Neural-network predictions for possibly hypothetical materials

According to ML-DFT-r2SCAN, YHfCr₂C₂N₂ (space group C2/c) has a density of 7.95 g/cm3.

According to ML-DFT-HSE06, SrVO(PO4) (space group C2/c) has an electronic polarisability of 11.5 Å³ per formula unit.

At the ML-DFT-r2SCAN level, YTa₂Ge₂ (space group I4/mmm) shows a stiffness coefficient c13 of 79 GPa.

At the ML-DFT-r2SCAN level, HoBi2O4F (space group P4/mmm) shows a mean longitudinal optical phonon energy of 50.5 meV.

At the ML-r2SCAN and HSE06 level, Nd₃PdLaS₇ (space group P6₃) shows a maximum energy harvesting figure of merit of 2.72 GPa.

At the ML-r2SCAN+U level, YbNbO4 (space group Cmcm) shows a Debye temperature θ_D from the average phonon frequency of 670 K.

At the ML-r2SCAN+U shifted to the HSE06 gap level, FeRhO₃ (space group C2/m) shows a direct optical absorption onset E_onset at 1 μm⁻¹ of 2.54 eV.

At the ML-DFT-r2SCAN level, Er2Ru2S7 (space group Fd-3m) (at 300 K) shows a frequency below which phonons contribute 50% of κ_L of 40.4 1/cm.

According to ML-DFT-HSE06, the Sr self-interstitial in Sr₂Ge₅N₈ (space group Pmn2₁) (remark: further charges may be stable) has an acceptor level (0/-1) below E_c of 0.23 eV.

According to ML-r2SCAN+rVV10 with HSE06 band edges, the SiC (110) [F4̄3m]/ε-GaSe (0001) interface has a barrier height for electrons going from the substrate to the film of -0.35 eV.

According to ML-r2SCAN+U shifted to the HSE06 gap, Ba3Cr4As8PbO28 (space group I-4) has a birefringence (λ = 589 nm) of 0.0209.

At the ML-r2SCAN+U level, AgFeCr₄O₁₂ (space group C2/c) shows a minimum lattice thermal conductivity of 0.91 W/(m·K).